# Values estimated by a neural network

[ML-r2SCAN meta-GGA] Mn4Pt in I4/m: lightness in the CIE L*a*b* color space = 78.0
[ML-r2SCAN+rVV10] niobium arsenide (NbAs) in No. 109: lightness in the CIE L*a*b* color space = 75.1
[ML-r2SCAN meta-GGA] LiTa2Fe2IrOs6 in R3m: lightness in the CIE L*a*b* color space = 81.7
[ML-r2SCAN meta-GGA] ScMnAl in No. 12: lightness in the CIE L*a*b* color space = 77.3
[ML-r2SCAN meta-GGA] ThTi2As2 in No. 139: lightness in the CIE L*a*b* color space = 73.5
[ML-r2SCAN meta-GGA] Nb2CuPd in No. 123: lightness in the CIE L*a*b* color space = 82.2
[ML-r2SCAN meta-GGA] YNbPt2As2 in P63/mmc: lightness in the CIE L*a*b* color space = 73.4
[ML-r2SCAN meta-GGA] Ca4Ga4Cu8Ag in No. 107: lightness in the CIE L*a*b* color space = 85.5
[ML-r2SCAN meta-GGA] Ir3ZnGa2 in No. 123: lightness in the CIE L*a*b* color space = 73.4
[ML-r2SCAN meta-GGA] CeAuSi in No. 187: lightness in the CIE L*a*b* color space = 72.9
[ML-r2SCAN meta-GGA] CaIn2B in P6222: lightness in the CIE L*a*b* color space = 81.4
[ML-r2SCAN meta-GGA] Mg4NiCu in P4/mcc: lightness in the CIE L*a*b* color space = 87.9
[ML-r2SCAN meta-GGA] V3CoRu2 in No. 65: lightness in the CIE L*a*b* color space = 81.6
[ML-r2SCAN meta-GGA] BaYNi2P2 in R-3m: lightness in the CIE L*a*b* color space = 69.2
[ML-r2SCAN meta-GGA] MgZr2Se4 in No. 227: lightness in the CIE L*a*b* color space = 50.3
[ML-r2SCAN+rVV10] La5Y2ScSb8 in No. 4: lightness in the CIE L*a*b* color space = 68.4
[ML-r2SCAN meta-GGA] MnNi9Si2 in P4/mmm: lightness in the CIE L*a*b* color space = 84.1
[ML-r2SCAN meta-GGA] CoNiAg2 in No. 12: lightness in the CIE L*a*b* color space = 83.9
[ML-r2SCAN meta-GGA] Sc4Be2SnPt3Rh2 in No. 115: lightness in the CIE L*a*b* color space = 74.3
[ML-r2SCAN meta-GGA] Zr4RhN2 in No. 63: lightness in the CIE L*a*b* color space = 75.3
[ML-r2SCAN meta-GGA] LiPdH2 in I41/amd: lightness in the CIE L*a*b* color space = 71.0
[ML-r2SCAN meta-GGA] Y4Zr in No. 87: lightness in the CIE L*a*b* color space = 78.2
[ML-r2SCAN meta-GGA] Sr2BiWO6 in P-31m: lightness in the CIE L*a*b* color space = 43.4
[ML-r2SCAN meta-GGA] TiNi3 in No. 59: lightness in the CIE L*a*b* color space = 82.5
[ML-r2SCAN meta-GGA] SrLaAu2 in No. 38: lightness in the CIE L*a*b* color space = 76.0
[ML-r2SCAN meta-GGA] Cr4As3 in No. 8: lightness in the CIE L*a*b* color space = 72.0
[ML-r2SCAN meta-GGA] ZrNiGa in No. 62: lightness in the CIE L*a*b* color space = 75.3
[ML-r2SCAN meta-GGA] Sc4SbO3 in P63/mmc: lightness in the CIE L*a*b* color space = 79.9
[ML-r2SCAN meta-GGA] Zr2Ru2Rh in No. 10: lightness in the CIE L*a*b* color space = 79.1
[ML-r2SCAN meta-GGA] S3TiAs4 in No. 65: lightness in the CIE L*a*b* color space = 72.5
[ML-r2SCAN meta-GGA] MgNi2Zn3Si2 in No. 156: lightness in the CIE L*a*b* color space = 76.6
[ML-r2SCAN meta-GGA] Zr3Mo3Sb2 in No. 155: lightness in the CIE L*a*b* color space = 79.4